# Machine-learning estimates for materials that may not exist (not calculations)

C16H28CoN10O10 (P-1, triclinic), interchange of one Co atom and one C atom, charge: 0; ML-r²SCAN; energy to exchange two nearby atoms 2.47 eV
amorphous Cr68La32 oxynitride with 50% N; ML-r2SCAN with HSE06's shift (remark: a learned potential made the glass; this method failed a lab check); predicted Tauc gap 3.05 eV
CH3O3NbSn (P2_1/c, monoclinic); ML-HSE06; predicted band gap 2.97 eV
In (indium) (Cmce, orthorhombic), Ir in dilute solid solution; ML-r2SCAN+rVV10; heat of solution from its element 0.47 eV
WB (110)/Ni (111) interface; ML-r2SCAN+rVV10 (remark: this method failed a lab check); work of separation 4.30 J/m²
Sc2Si (I4/mcm, tetragonal), (312) slab; ML-r2SCAN+rVV10; work function 3.52 eV
melt-quenched amorphous Hf0.56Si0.36Ta0.08Ox; ML-r2SCAN+rVV10 (remark: a learned potential made the glass); Young's modulus 103 GPa
Zr5Zn3Ga9Co (P3m1, trigonal); ML-r²SCAN; bulk modulus 116 GPa
Sr3NiInO6 (P2_1/c, monoclinic), temp. 300 K; ML-r2SCAN+U; isotopically pure lattice thermal conductivity 4.3 W/(m K)
β-Ga2O3 (-201)–PdGe interface; ML-r²SCAN; interface energy 1.44 J/m²
GdNbO4 (010) [C2/c]/Pd4Se (110) [P-42_1c]; ML-r2SCAN+rVV10 (remark: this method failed a lab check); work of separation 1.18 J/m²
Ni3Mo/a-HfSiO4; ML-r²SCAN (remark: a learned potential made the glass; this method failed a lab check); effective work function 4.51 eV
Sr-doped Ag at 500 K; ML-r²SCAN; free energy of segregation to grain boundaries -0.94 eV
Sr3ZrSe5 (P-6m2, hexagonal); ML-r²SCAN (remark: without LO-TO splitting); top optical phonon 240 cm-1
La3HfHgSb6Ru6 (I4/mmm), neutral Sb vacancy, Sb-rich; ML-r²SCAN; defect formation energy 2.96 eV
TaMn2Pd8 (C2/m, monoclinic); ML-r²SCAN; predicted band gap 0.00 eV
Mn5Fe2S8 (P2, monoclinic); ML-r²SCAN; hole mass 3.6 m_e
orthorhombic arsenic pentoxide, iridium-for-oxygen substitution (IrO); ML-r2SCAN with HSE06 band edges (remark: further charges may be stable); transition level above valence band (+1/0) 2.31 eV
Lu3AlO6 (Cmc2_1, orthorhombic), hydrogen-for-oxygen substitution (HO), at the defect's most favorable μ limit; ML-r2SCAN with HSE06 band edges (remark: further charges may be stable); formation energy with Fermi level in mid gap 0.49 eV
YNbB2 (P6_3/mmc, hexagonal); ML-r2SCAN, quasi-harmonic to first order; mean linear thermal expansion at 300 K by r2SCAN 6.4 10⁻⁶/K
BaCeSb2 (R-3m); ML-r2SCAN+rVV10 (remark: without LO-TO splitting); top optical phonon 154 cm-1
K2Cu(CO3)2 (Fdd2, orthorhombic); ML-r²SCAN; hole mass 7.0 m_e
Nd2ZnAl2O7 (Pbam, orthorhombic); ML-r²SCAN; static permittivity 17.7
La5Sc12Tl5CuPt (Immm, orthorhombic); ML-r²SCAN; plasma frequency 1.59 eV